Surrogate-model predictions

crystal  functional  remark  interfacial work of separation [J m-2]
Rh2P(110) [Fm-3m] deposited on MnF2(100) [P42/mnm]  estimated r²SCAN+rVV10  this method failed a lab check: work of separation  0.5
TaB2(10-12) [P6/mmm] deposited on RuAl(110) [Pm-3m]  estimated r²SCAN+rVV10  -  4.3
NbO(100) [Pm-3m] deposited on Hf5Te4(110) [I4/m]  estimated r²SCAN+rVV10  -  1.8
Pnma Co2Si(100) on P21/m TaS3(10-1)  estimated r²SCAN+rVV10  -  2
PtP2(110) [Pa-3] deposited on NdScO3(100) [Pnma]  estimated r²SCAN+rVV10  -  1.5
Nb5N6(0001) [P63/mcm] deposited on PbSb2O6(11-20) [P-31m]  estimated r²SCAN+rVV10  this method failed a lab check: work of separation  3.4
I4/mmm Ba2ZrS4(001) on Pm-3m ScF3(100)  estimated r²SCAN+rVV10  -  0.6
ZrTe(11-20) [P-6m2] deposited on TaB(010) [Cmcm]  estimated r²SCAN+rVV10  -  3.2
LaPt2(111) [Fd-3m] deposited on MoTe2(0001) [P63/mmc]  estimated r²SCAN+rVV10  this method failed a lab check: work of separation  1.3
P63/mmc BN(0001) on P-4m2 InGaSb2(001) [zincblende (100)]  estimated r²SCAN+rVV10  -  0.3
Fm-3m Ag(100) on Fm-3m Pd(100)  estimated r²SCAN+rVV10  -  3.1
CuPd(110)/NaF(110) interface  estimated r²SCAN+rVV10  this method failed a lab check: a work of adhesion's change between two substrates  0.7
LiF(100) [Fm-3m] deposited on Sr3P4(100) [Fdd2]  estimated r²SCAN+rVV10  -  0.2
InAs(110) [F-43m] deposited on NaMgF3(001) [Pnma]  estimated r²SCAN+rVV10  -  0.4
Re(0001) on Sr-ended SrSnO3(010) (orthorhombic perovskite structure)  estimated r²SCAN+rVV10  this method failed a lab check: a work of adhesion's change between two substrates  1.1
MoN(11-20) [P63mc] deposited on Mg2GeO4(111) [Fd-3m]  estimated r²SCAN+rVV10  this method failed a lab check: work of separation  2.7
R-3m Pt2Te3(0001) on Im-3m Nb(111)  estimated r²SCAN+rVV10  -  2
BaNbO3(100) [Pm-3m] deposited on VN(100) [Fm-3m]  estimated r²SCAN+rVV10  -  2.8
Co2AlSi2(11-20) [P-3m1] deposited on LuMg(100) [Pm-3m]  estimated r²SCAN+rVV10  -  3.2
P42/nmc Nb4O5(100) on P4/mmm NbIr(101)  estimated r²SCAN+rVV10  -  4.1
RhSi(110) [P213] deposited on Li3Sb(110) [Fm-3m]  estimated r²SCAN+rVV10  this method failed a lab check: work of separation  1.6
ThTe(110) [Pm-3m] deposited on Al(110) [Fm-3m]  estimated r²SCAN+rVV10  -  1.8
Fm-3m Ac(111) on I4/mmm Ba2ZnN2(101)  estimated r²SCAN+rVV10  this method failed a lab check: work of separation  1.2
RuAl(110) on Ti-ended CaTiO3(010) (orthorhombic perovskite structure)  estimated r²SCAN+rVV10  this method failed a lab check: a work of adhesion's change between two substrates  1.8
P63/mmc Cr2AlC(10-10) on I4/mmm Pa(110)  estimated r²SCAN+rVV10  -  3.5
C2/m Nb2Se(100) on Fm-3m SnTe(100)  estimated r²SCAN+rVV10  this method failed a lab check: work of separation  1.2
Pt3Sn(111)/Ti-ended Ti2AlC(0001) interface  estimated r²SCAN+rVV10  this method has passed no lab check, and failed one on pairs that react  5
I4/mmm TaNi2(001) on Pm-3m Sr3SnO(100)  estimated r²SCAN+rVV10  -  2.3
R-3m Sb2Te3(0001) on P42/mnm GeO2(100)  estimated r²SCAN+rVV10  -  0.2
Cu2SnTe3(010) [Imm2] deposited on WSi2(001) [I4/mmm]  estimated r²SCAN+rVV10  -  1.1
Nb(110) on C-ended Ti3AlC(001) (antiperovskite structure)  estimated r²SCAN+rVV10  this method has passed no lab check, and failed one on pairs that react  3.9
HoRh(110) [Pm-3m] deposited on MgAl2O4(110) [Fd-3m]  estimated r²SCAN+rVV10  this method failed a lab check: work of separation  1.9